Within ML-r²SCAN, Sc3Ti on amorphous SiO2 (remark: a learned potential made the glass) is found to have a unrelaxed work of separation of 3.95 J/m². Na2LaReN4 (Pmn21) was studied in ML-HSE, where its predicted band gap equals 3.43 eV. Within ML-r²SCAN, the (10-1) surface of Cd3P2O8 (P21) is found to have a surface energy of 0.63 J/m². amorphous SiO2/HfO2 with a mixed-oxide dipole layer (75% Lu, 25% Cs) was studied in ML-r²SCAN (remark: a learned potential made the glass; this method failed a lab check; the HfO2 is largely crystalline), where its threshold shift equals -0.626 V. R32 Ni3S2 (10-11)/P63mc ZnO (11-20) was studied in ML-r2SCAN+rVV10 (remark: this method failed a lab check), where its work of separation equals 0.97 J/m². Fm-3m PaN(100) on P-62m CaAgAs(0001) was studied in ML-r2SCAN+rVV10 with HSE06 band edges (remark: this method failed a lab check), where its electron barrier equals 0.08 eV. amorphous SiO2/HfO2 with a mixed-oxide dipole layer (75% Al, 25% Yb) was studied in ML-r²SCAN (remark: a learned potential made the glass; this method failed a lab check; the HfO2 is largely crystalline), where its threshold shift equals 0.044 V. Within ML-r²SCAN, the (001) surface of SmRh2Al2 (I4/mmm) is found to have a work function of 2.68 eV.